Calculated results with some random noise added

## HfZrO4 (space group Pc), C substituting for O next to substitutional Sc on the Hf sublattice, an ordered alloy
approximate HSE06 results
energy released by the reaction C_O(+2) + Sc_Hf(-1) → C_O–Sc_Hf(+1): 0.72 eV

## α-Al2O3, N on O's site next to Si on Al's site
approximate HSE06 results
remark: N_O–Si_Al(+4) may not be converged
energy gain upon N_O(+3) + Si_Al(+1) → N_O–Si_Al(+4): -1.03 eV

## rutile SnO2 (space group P42/mnm), complex of one Nb atom in place of a host Sn atom and the Zn-on-Sn substitution at nearest-neighbour separation
approximate HSE06 results
binding energy of the pair in charge state -1: 1.38 eV

## bixbyite In2O3, N on O's site next to a vacancy of O
approximate HSE06 results
stabilization energy of the pair in N_O(-1) + v_O(+2) → N_O–v_O(+1): 1.43 eV

## monoclinic ZrO2 (space group P21/c), H at an interstitial site as a nearest neighbour of the Hf-on-Zr substitution
approximate HSE06 results
energy released by the reaction Hf_Zr(0) + H_i(-1) → Hf_Zr–H_i(-1): 0.05 eV

## α-quartz SiO2, nearest-neighbour pair of substitutional F on the O site and C at a site normally held by O
approximate HSE06 results
remark: the host may rearrange around C_O–F_O(+3); C_O–F_O(+3) may not be converged
binding energy with the Fermi level at the valence band's top: -1.16 eV

## InGaZnO4 (space group P2/m), one Si atom in place of a host Ga atom paired with one Li atom in place of a host Zn atom at nearest-neighbour distance, an ordered alloy
approximate HSE06 results
binding energy (Fermi level at the valence band's top): 0.53 eV

## rutile GeO2, complex of gallium substituting for germanium and a gallium atom occupying a germanium site
approximate HSE06 results
charge-conserving binding energy for Ga_Ge(-1) + Ga_Ge(0) → Ga_Ge–Ga_Ge(-1): -0.07 eV